Machine-learning estimates, not calculations

## P4/nmm SnO(001) on I41/a BaMoO4(001)
ML-r2SCAN+rVV10 results
work of separation W_sep: 0.41 J/m^2

## Be (0001) on MgO (110)
ML-r2SCAN+rVV10 results
remark: this method failed a lab check: a work of adhesion's change between two substrates
work of separation W_sep: 1.79 J/m^2

## I4/m Hf5Te4(110) on I4/mcm TiSb2(110)
ML-r2SCAN+rVV10 results
work of separation W_sep: 1.15 J/m^2

## film of Nb2AlC (0001) (P6_3/mmc) on RbTmS2 (0001) (R-3m)
ML-r2SCAN+rVV10 results
remark: this method failed a lab check: work of separation
work of separation W_sep: 0.45 J/m^2

## film of Ta (100) (Im-3m) on Ba2ZnAs2 (010) (Ibam)
ML-r2SCAN+rVV10 results
remark: this method failed a lab check: work of separation
work of separation W_sep: 1.98 J/m^2

## film of V3Sb (100) (Pm-3n) on ZrO2 (001) (P4_2/nmc)
ML-r2SCAN+rVV10 results
remark: this method failed a lab check: work of separation
work of separation W_sep: 2.23 J/m^2

## film of V6C5 (0001) (P3_112) on MgTiO3 (0001) (R-3)
ML-r2SCAN+rVV10 results
remark: this method failed a lab check: work of separation
work of separation W_sep: 0.84 J/m^2

## film of Cs2PbCl6 (111) (Fm-3m) on GaSe (0001) (P-6m2)
ML-r2SCAN+rVV10 results
work of separation W_sep: 0.24 J/m^2

## film of In (101) (I4/mmm) on Sb (0001) (R-3m)
ML-r2SCAN+rVV10 results
work of separation W_sep: 0.5 J/m^2

## Fm-3m CaF2(110) on F-43m SiC(110)
ML-r2SCAN+rVV10 results
work of separation W_sep: 1.24 J/m^2

## film of ThIr5 (10-10) (P6/mmm) on Pd7Se4 (110) (P2_12_12)
ML-r2SCAN+rVV10 results
work of separation W_sep: 3.61 J/m^2

## Nb(110) on Cu2O(111) (cuprite structure)
ML-r2SCAN+rVV10 results
remark: this method failed a lab check: a work of adhesion's change between two substrates
work of separation W_sep: 3.17 J/m^2